Task: estimate the ML-r2SCAN+rVV10 result for amorphous Ti oxynitride with 7% N (remark: a learned potential made the glass).
Answer: energy of formation from the elements -3.14 eV/atom

Q: What does ML-PBEsol give for a (10-12)-oriented surface of SrPd (P6_3/mmc, hexagonal)?
A: The surface energy is 0.76 J m-2.

Q: What does ML-r²SCAN give for a (01-12)-oriented surface of Ti6FeC7 (R-3, rhombohedral)?
A: The WF is 4.37 eV.

Task: estimate the ML-r²SCAN result for amorphous Fe42Ta40Hf18 oxide (remark: a learned potential made the glass).
Answer: static relative permittivity 17.5

Task: estimate the ML-r²SCAN result for LaSi in contact with a-HfSiO4 (remark: a learned potential made the glass).
Answer: ideal work of separation with unrelaxed surfaces 2.11 J m-2

Q: What does ML-DD-RSH-CAM give for a S vacancy in Li2CdGeSe2S2 (C2, monoclinic) (remark: further charges may be stable)?
A: The (-/0) thermodynamic transition level above the valence band edge is 3.16 eV.

Task: estimate the ML-RPBE result for a (2 1 0)-oriented surface of MgPdSb (F-43m, cubic).
Answer: RPBE ΔE_ads(*N) 1.25 eV

Q: What does ML-r²SCAN give for Fe in Ti at 500 K?
A: The grain-boundary segregation free energy ΔG_seg is -0.39 eV.

Task: estimate the ML-HSE06 result for Rb3Sc3NpS8 (R-3m, rhombohedral).
Answer: estimated E_gap 2.64 eV

Task: estimate the ML-r2SCAN+rVV10 result for NiAgHg2SbSe5 (I-42m, tetragonal).
Answer: ΔHf -0.16 eV/atom

Task: estimate the ML-r²SCAN result for Y8Ga5Ag9B3 (Cm, monoclinic).
Answer: B0 86 GPa

Task: estimate the ML-r²SCAN result for BaY2Ge2O7F2 (P-1, triclinic) (temp. 300 K).
Answer: κL (isotopically pure) 2.89 W/m·K

Q: What does ML-r2SCAN+rVV10 give for 1L-HfS2 in contact with IrO2(110)?
A: The work of separation without relaxation is 0.35 J m-2.

Task: estimate the ML-r2SCAN+rVV10 result for a-Ge0.34As0.39Se0.27 (remark: a learned potential made the glass).
Answer: energy of formation from the elements -0.01 eV/atom

Q: What does ML-r²SCAN give for KAg4Ge3F11 (Pm, monoclinic)?
A: The B0 is 25.0 GPa.

Task: estimate the ML-HSE06+SOC result for the interface of Ga0.1875In0.8125P with Al0.9375In0.0625As, (001) orientation, at the in-plane lattice constant of InP (remark: this method failed a lab check).
Answer: ΔEc (In0.0625Al0.9375As relative to In0.8125Ga0.1875P) 0.34 eV

Q: What does ML-r2SCAN+rVV10 with HSE06 band edges give for CdGeAs2(110)/YN(100)?
A: The ΔEv (CdGeAs2 relative to YN) is 0.61 eV.

Q: What does an ML model of a learned potential give for amorphous Ge39Sb32S29?
A: The mass density ρm is 4.69 g/cm³.

Q: What does ML-r²SCAN give for CeCuEr3 (I4mm, tetragonal) (remark: 4f levels left out)?
A: The estimated E_gap is 0.00 eV.

Task: estimate the ML-r2SCAN+rVV10 result for a (2 1 1)-oriented surface of Rb2CdGeTe4 (I-43m, cubic).
Answer: surface energy 0.34 J m-2

Q: What does ML-HSE06+SOC give for the interface of Ge0.1875Si0.8125 with Ge0.125Si0.875, (110) orientation, at the in-plane lattice constant of Zn0.4375Mg0.5625S0.6875Te0.3125 (remark: this method failed a lab check)?
A: The ΔEc (Si0.875Ge0.125 relative to Si0.8125Ge0.1875) is 0.00 eV.

Q: What does ML-r²SCAN give for Ba3LaTa2O9 (P-3m1, trigonal)?
A: The ΔHf is -3.29 eV/atom.

Task: estimate the ML-r²SCAN result for a (1 0 0)-oriented surface of Bi2NpO6 (P4/nnc, tetragonal).
Answer: ionization potential (IP) 5.86 eV

Task: estimate the ML-r²SCAN result for a (2 1 1)-oriented surface of Hf4MnSb2 (I4/mcm, tetragonal).
Answer: surface energy 1.36 J m-2

Task: estimate the ML-r2SCAN+rVV10 result for SrSn5Br12 (C2/m).
Answer: estimated E_gap 2.41 eV

Task: estimate the ML-r²SCAN result for URu2Al (P4/mmm).
Answer: elastic shear modulus 68 GPa

Q: What does ML-r2SCAN+rVV10 give for a (1 0 0)-oriented surface of Li2Bi2Se3O (Cm, monoclinic)?
A: The ionization potential (IP) is 5.15 eV.

Q: What does ML-r2SCAN with HSE06 band edges give for a F substitutional on O in CaY2ZrO6 (R3, rhombohedral) (in the growth regime where the defect forms most readily) (remark: further charges may be stable)?
A: The defect formation energy E^f for a mid-gap Fermi level is -0.96 eV.

Task: estimate the ML-r2SCAN and r2SCAN+rVV10 result for LiCu2PSe4 (I-4, tetragonal).
Answer: static relative permittivity 10.9

Q: What does ML-r²SCAN give for Co2Al2Si (P-3m1, trigonal)?
A: The free-carrier plasma frequency is 5.08 eV.

Q: What does ML-r2SCAN+rVV10 with HSE06 band edges give for NdCd(100) on orthorhombic SrZrO3(010) (remark: this method failed a lab check; 4f levels left out)?
A: The n-type Schottky barrier is 0.53 eV.

Q: What does ML-r²SCAN give for a-AlYOxNy (Al:Y = 95:5, O:N = 94:6) (remark: a learned potential made the glass)?
A: The static relative permittivity is 9.2.